Machine-learning estimates, not calculations

θ-Al2O3 (C2/m), Mn on Al's site next to W on Al's site by ML-predicted hybrid DFT (HSE06) (remark: shallow levels aren't counted) → (+2/+1) defect level below the bottom of the conduction band 4.16 eV